Estimated by a model fitted to DFT

## Al2O3, As on O moving with a neighbouring V_O, q = +3, θ-phase
surrogate r2SCAN results
migration barrier: 2.52 eV

## ZrO2, substitutional As on the O sublattice diffusing with a O vacancy [-1], monoclinic
estimated HSE06 results
activation energy for migration: 3.17 eV

## 3C-SiC, +1 state of the W_Si-V_Si pair
estimated HSE06 results
long-range migration barrier: 5.77 eV

## MgO, O-site Br with an adjacent O vacancy [+3], rock-salt
estimated r2SCAN results
long-range migration barrier: 2.57 eV

## CdTe, interstitial Ta atom carrying total charge +3, zinc-blende
ML-HSE06 results
migration barrier: 1.29 eV

## ZnTe, 0 state of Zn-site Ge with an adjacent Zn vacancy, zinc-blende
surrogate HSE06 results
activation energy for migration: 1.76 eV